According to ML-r²SCAN, monoclinic CaRh2Bi2 (P21/m) has a ρ0λ product of 18.9 ×10⁻¹⁶ Ω m². At the ML-r²SCAN level, rhombohedral Y8P3OS4 (R-3m) shows a ρ0λ product of 22.0 ×10⁻¹⁶ Ω m². At the ML-r²SCAN level, YCu5SiAu2 (I4mm) shows a ρ0λ product of 13.2 ×10⁻¹⁶ Ω m². According to ML-r²SCAN, Ca2Cu12NiSn7 (Cmcm) has a ρ0λ product of 19.2 ×10⁻¹⁶ Ω m². At the ML-r²SCAN level, orthorhombic La5Pr10Sn6Ge6 (Cmce) shows a ρ0λ product of 68 ×10⁻¹⁶ Ω m². At the ML-r²SCAN level, orthorhombic Nb3AlCu (Cmcm) shows a ρ0λ product of 12.7 ×10⁻¹⁶ Ω m². At the ML-r²SCAN level, orthorhombic Ni4Au (Immm) shows a ρ0λ product of 7.5 ×10⁻¹⁶ Ω m². At the ML-r²SCAN level, YMnAu4 (Cmcm) shows a ρ0λ product of 18.1 ×10⁻¹⁶ Ω m². According to ML-r²SCAN, orthorhombic SrNiMg2Zn (Imm2) has a ρ0λ product of 13.0 ×10⁻¹⁶ Ω m². At the ML-r²SCAN level, monoclinic Ba5Hf4PdSeO (C2/m) shows a ρ0λ product of 49.9 ×10⁻¹⁶ Ω m². According to ML-r²SCAN, tetragonal ZrAl10GaRu6 (I4/mmm) has a ρ0λ product of 29.5 ×10⁻¹⁶ Ω m². According to ML-r²SCAN, tetragonal Fe4Co2Ni7Ge5 (I4/mmm) has a ρ0λ product of 12.2 ×10⁻¹⁶ Ω m².